compound, space group, method, remark, result
BaSc on amorphous SiO2, -, ML-r2SCAN, a learned potential made the glass; this method failed a lab check, "Φ_m,eff 2.79 eV"
orthorhombic Sc24V2O41, P222, ML-r2SCAN, without LO-TO splitting, highest optical phonon frequency at Γ 772 cm-1